{"compound": "Zn0.67Y0.33O0.657N0.339 glass", "method": "ML-r²SCAN+rVV10", "remark": "a learned potential made the glass", "density [g/cm³]": 5.37}
{"compound": "BaNb2O6", "space_group": "P21/c", "system": "at 300 K", "method": "ML-r2SCAN meta-GGA", "isotopically pure lattice thermal conductivity [W/(m K)]": 2.71}
{"compound": "As4Te3Se3 bilayer", "method": "ML-r²SCAN+rVV10", "remark": "this method failed a lab check", "work of separation [J/m²]": 0.332}
{"compound": "Zr0.7Nb0.3O1.31N0.56 deposited on Ga2AsP", "method": "ML-r²SCAN with hybrid band edges", "remark": "a learned potential made the glass; this method failed a lab check", "electron barrier [eV]": 0.10}
{"compound": "cubic BaMg3S4", "space_group": "P-43m", "system": "barium-on-sulfur antisite defect", "method": "ML-HSE06 hybrid DFT", "remark": "further charges may be stable", "transition level above valence band (+1/0) [eV]": 3.39}
{"compound": "triclinic Ru7Si8", "space_group": "P1", "method": "ML-r2SCAN meta-GGA", "estimated band gap [eV]": 0.00}
{"compound": "orthorhombic CaCo3Al3O12", "space_group": "Imma", "method": "ML-r²SCAN+U", "electron effective mass [electron masses]": 3.2}
{"compound": "monoclinic AgAsMg2Sn2S8", "space_group": "P21/c", "method": "ML-r2SCAN meta-GGA", "electronic permittivity": 7.27}